formula & space group & case & theory & remark & result \\
\hline
Y$_{5}$Ag$_{2}$Te & I4/mcm, tetragonal & Ag_Te + Te_Ag antisite pair, charge: 0 & ML-r²SCAN & - & formation energy of a pair of neighbouring anti-site defects 0.88 eV \\
NbPd6Ga & P4/mmm & - & ML-r²SCAN & - & ħω_p 2.43 eV \\
a-Fe$_{0.72}$Ti$_{0.09}$Nb$_{0.07}$B$_{0.12}$ & - & - & ML-r²SCAN & a learned potential made the glass & material density 7.26 g/cm³ \\
Zn$_{3}$Tb$_{4}$S & R$\bar{3}$m, rhombohedral & - & ML-r²SCAN+rVV10 & 4f levels left out & predicted VBM–CBM gap 0.00 eV \\
WS$_{2}$ monolayer/a-B$_{0.6}$Hf$_{0.4}$O$_{1.7}$ interface & - & - & ML-r²SCAN with hybrid band edges & a learned potential made the glass; this method failed a lab check & CBO (B$_{0.6}$Hf$_{0.4}$O$_{1.7}$ relative to WS$_{2}$) 2.25 eV \\
Hg2Ga4SnSiP8 & Pm & - & ML-r²SCAN & - & ion-clamped dielectric constant (r²SCAN) 10.7 \\
amorphous Ba45Si36La19 oxynitride with 38% N & - & - & ML-r²SCAN+rVV10 & a learned potential made the glass & energy of formation -2.47 eV atom⁻¹ \\
CaSnO$_{3}$ (calcium tin oxide) & P2/c, monoclinic & (010) surface plane & ML-RPBE & - & RPBE ΔE$_{ads}$(*H) -0.24 eV \\
Sr0.5Ca0.5SnO3/AgTaO3 on KTa0.25Sb0.75O3(001) & - & - & an ML model of a dielectric-dependent hybrid with spin–orbit coupling & this method failed a lab check & ΔE$_{c}$ (AgTaO$_{3}$ relative to Sr$_{0.5}$Ca$_{0.5}$SnO$_{3}$) -0.29 eV \\
Gd$_{2}$Ti$_{2}$O$_{7}$ (gadolinium titanate) & C2/m, monoclinic & (100) surface plane, from the bulk band edges & ML-HSE06 & - & valence band maximum below the vacuum level 7.72 eV \\
SrSn$_{2}$ & P2$_{1}$/m, monoclinic & Sn_Sr + Sr_Sn antisite pair, charge: 0 & ML-r²SCAN+rVV10 & - & formation energy of a pair of neighbouring anti-site defects 1.95 eV \\
Sr$_{3}$MgO & Pm$\bar{3}$m, cubic & Mg_O + O_Mg antisite pair, charge: 0 & ML-r²SCAN & - & formation energy of a pair of neighbouring anti-site defects 4.23 eV \\
SrMgSn$_{2}$O$_{6}$ & P4$_{2}$/nmc, tetragonal & at T = 300 K & ML-r²SCAN+U & - & isotope-pure lattice thermal conductivity (LTC) 5.5 W/(m K) \\
Si/a-Sc$_{0.8}$Lu$_{0.2}$O$_{1.5}$ interface & - & - & ML-r²SCAN with hybrid band edges & a learned potential made the glass; this method failed a lab check & CBO (Sc$_{0.8}$Lu$_{0.2}$O$_{1.5}$ relative to Si) 1.66 eV \\
NaTaO$_{3}$/LaAl$_{0.5}$In$_{0.5}$O$_{3}$ heterojunction (substrate: PrScO$_{3}$(001)) & - & - & an ML model of a dielectric-dependent hybrid with spin–orbit coupling & this method failed a lab check & ΔE$_{c}$ (LaAl$_{0.5}$In$_{0.5}$O$_{3}$ relative to NaTaO$_{3}$) 2.15 eV \\
BiOBr monolayer/Cu(100) & - & - & ML-r²SCAN+rVV10 & - & ideal work of separation (unrelaxed) 0.50 J/m2 \\
MoS$_{2}$ monolayer/a-Ta$_{0.7}$Mg$_{0.3}$O$_{2.05}$ interface & - & - & ML-r²SCAN with hybrid band edges & a learned potential made the glass; this method failed a lab check & CBO (Ta$_{0.7}$Mg$_{0.3}$O$_{2.05}$ relative to MoS$_{2}$) 1.71 eV \\
olivine-type Mg$_{2}$GeSe$_{4}$ & - & Mg_Ge + Ge_Mg antisite pair, charge: 0 & ML-r²SCAN+rVV10 & - & formation energy of a pair of neighbouring anti-site defects 1.88 eV \\
LiPr$_{2}$OsO$_{6}$ & P2$_{1}$/c, monoclinic & neutral O monovacancy ($\mathrm{V_{O}}$), oxygen-rich environment & ML-HSE06 & - & formation energy 4.54 eV \\
amorphous SiO$_{2}$/HfO$_{2}$ with a mixed-oxide dipole layer (75% Sm, 25% Sn) & - & - & ML-r²SCAN & a learned potential made the glass; this method failed a lab check; the HfO2 is largely crystalline & ΔV$_{T}$ -0.395 V \\
I41/amd SrCu2O2(100) on Pnma Nb2C(201) & - & - & ML-r²SCAN+rVV10 & this method failed a lab check & work of separation 2.79 J/m2 \\
Ti$_{2}$SnO$_{6}$ & P$\bar{3}$1m, trigonal & - & ML-HSE06 with spin-orbit coupling where it matters & - & CBM effective mass 0.80 m0 \\
BaLa2As12Rh18 & P-6m2 & - & ML-r²SCAN & - & ħω_p 2.46 eV \\
ordered Rb$_{0.75}$Na$_{0.25}$O$_{2}$ & I$\bar{4}$2m, tetragonal & - & ML-r²SCAN+rVV10 & - & E$_{f}$ -0.91 eV atom⁻¹ \\